Calculated results with some random noise added

Compound & Symmetry & System & Functional & Remark & Result \\
\hline
cubic BN & - & Be_B-Be_B pair & approximate HSE06 & a level of Be_B–Be_B(0) may be missing & binding energy with pair and constituents neutral 0.84 eV \\
ferroelectric orthorhombic HfO2 & - & Zr replacing a Hf atom beside substitutional Ta on the Hf sublattice & approximate HSE06 & some electrons of Ta_Hf–Zr_Hf(-4) may be the host's own; some electrons of Ta_Hf(-4) may be the host's own & binding energy of the complex formed via Ta_Hf(-4) + Zr_Hf(0) → Ta_Hf–Zr_Hf(-4) 0.05 eV \\
alpha-quartz SiO2 & P3221 & P-on-Si substitution next to substitutional F on the O site & approximate HSE06 & - & binding energy with the Fermi level at mid-gap 0.6 eV \\
cubic Y2O3 & - & substitutional Ca on the Y sublattice paired with substitutional Ge on the Y sublattice & approximate HSE06 & - & defect-pair binding energy for Ca_Y(-1) + Ge_Y(+1) → Ca_Y–Ge_Y(0) 0.24 eV \\